All results below come from a machine-learned surrogate that estimates what the named method would give; none is a calculation or measurement. Some random noise has been added.

This section concerns the complex formed by an In atom occupying a Ge lattice site and a Mn atom occupying a Si lattice site (InGe–MnSi) in zinc-blende Si0.5Ge0.5 (long-range-ordered alloy), whose association energy (neutral pair from neutral constituents, positive if bound) in ML-predicted HSE06 is 0.3 eV.
Next is an interstitial Co atom trapped by the SV complex in silicon-I, where ML-predicted HSE06 puts the interstitial detachment energy (cost of moving the added interstitial far from the cluster, all species neutral) at 3.4 eV.
In this work, the pair binding energy (neutral defects, energy cost of separating the pair) for the ($\mathrm{Ni_{i}}$–$\mathrm{N_{i}}$) defect complex in zinc-blende Si$_{0.5}$Ge$_{0.5}$ (long-range-ordered alloy) at the ML-predicted HSE06 level is about 1.85 eV.
Q: What is the ML-predicted HSE06 interstitial trapping energy (energy before capture minus energy after, neutral charge states throughout) for the Zr interstitial trapped by a complex of one vacancy and three Te on adjoining lattice sites in diamond-cubic Ge (Fd-3m)? A: 1.8 eV.
